Output of a DFT surrogate for real and hypothetical materials.

compound; symmetry; case; functional; remark; result
Tl3Mo gate electrode on a-ZrO2; -; -; ML-r2SCAN; "a learned potential made the glass; this method failed a lab check"; effective work function 3.9 eV
PtLa2; Pnma, no. 62; -; ML-r2SCAN; -; predicted band gap 0.0 eV
TiSiInRh; P4mm, no. 99; -; ML-r2SCAN; -; shear modulus 55 GPa
MoCrLaCdO6; C2/m, no. 12; -; ML-r²SCAN+U; -; predicted band gap 1.3 eV
PaAcBa2P4; P2/m, no. 10; -; ML-r²SCAN+rVV10; -; mean electron mass 0.3 m_e
ScRe2/GaN(10-10) stack; -; -; ML-r2SCAN; -; interface energy 0.9 J/m²
Rh2YP2; P3_221, no. 154; -; ML-r2SCAN; -; predicted band gap 0.0 eV
BeNdGeH; P2/m, no. 10; -; ML-r2SCAN; -; bulk modulus 86 GPa
HfSi2/GaSb(110) stack; -; -; ML-r2SCAN; -; interface energy 0.8 J/m²
Sb5Se8; C2/m; -; ML-r2SCAN; -; bulk modulus 24 GPa
amorphous Te62Si19Ti14Co5 oxide; -; -; ML-r2SCAN; a learned potential made the glass; static dielectric constant 17
Sc6CoRu5; Immm; -; ML-r2SCAN; -; plasma frequency 5.3 eV
solid solution of rhodium in copper at a temperature of 500 K; -; -; ML-r2SCAN; -; free energy of segregation to grain boundaries -0.1 eV
HfP; I41md; -; ML-r2SCAN; -; energy of formation -1.4 eV/atom
Mn2Cd3Te5; I-4m2, no. 119; -; ML-r²SCAN+rVV10; -; shear modulus 12 GPa
CrO3; Ama2; interstitial Cu; ML-HSE06; further charges may be stable; transition level above valence band (+1/0) 2.5 eV
hexagonal Pd2Ge(11-21) on top of hexagonal BeO(11-20); -; -; ML-r²SCAN+rVV10; this method failed a lab check; work of separation 0.6 J/m²
In2BeI4; P2_1, no. 4; at 300 K; ML-r²SCAN+rVV10; -; isotopically pure lattice thermal conductivity 0.26 W/(m K)
NaK5O2Se; P4/mmm, no. 123; -; ML-r²SCAN+rVV10; -; hole mass 2.9 m_e
amorphous Nb45Se34Y16Ti5 oxide; -; -; ML-r2SCAN; a learned potential made the glass; formation energy -2.4 eV/atom
magnesium orthovanadate (010) surface; Cmce, no. 64; -; ML-r²SCAN+rVV10; -; ionization energy 7.9 eV
Li2LuMn2FeO8; Pna21; at 300 K; ML-r2SCAN; -; isotopically pure lattice thermal conductivity 7 W/(m K)
IrCoF6; R-3, no. 148; -; ML-HSE06; -; electronic permittivity 2.9
melt-quenched amorphous tellurium scandium oxide (Te0.51Sc0.49O1.755); -; -; ML-r2SCAN; a learned potential made the glass; static dielectric constant 18